Output of a DFT surrogate for known or invented materials

formula  symmetry  system  theory  remark  result
AgZn/ZnS(110) metal-semiconductor junction  -  -  ML-r²SCAN with HSE06 band edges  this method failed a lab check  n-type Schottky barrier height 1.57 eV
monolayer MoSSe (S side down) on AuAl2(111)  -  -  ML-r²SCAN+rVV10  -  energy per unit area to separate the interface into unrelaxed slabs 0.76 J m-2
Ge41As59 glass  -  -  an ML model of a learned potential  -  volumetric mass density 4.80 g/cm^3
GeAs4Se8  No. 216  -  ML-r²SCAN and r²SCAN+rVV10  -  ε_s 29.7
Ba4Sr8Sb3As3O3  P1  -  ML-DFT-r2SCAN  -  ε_s 20.8
Ca2In2O5  No. 46  -  ML-DFT-r2SCAN  -  ε_s 13.5
Si0.63Ca0.34Y0.03O0.706N0.626 glass  -  -  ML-r²SCAN+rVV10  a learned potential made the glass  volumetric mass density 2.96 g/cm^3
Hf2Ti4Ni6C9  No. 38  (111) slab  ML-DFT-r2SCAN  -  surface formation energy 1.88 J m-2